Calculated results with some random noise added

{"formula": "hafnia", "sg": "Pca21", "case": "interstitial Co (Co_i) diffusion, polar orthorhombic, 3+ charge state", "xc": "approximate DFT-HSE06", "remark": "At the highest saddle the closed shell isn't the lowest electronic state; If the spin changes on the way, to 4 unpaired electrons, the barrier in r2SCAN could be as low as 2.86 eV; If the spin changes on the way, to 4 unpaired electrons, the barrier in HSE06 could be as low as 2.84 eV; If the spin changes on the way, to 2 unpaired electrons, the barrier in r2SCAN in the smaller cell could be as low as 3.11 eV", "migration energy barrier along the [0 0 1] direction [eV]": 3.78}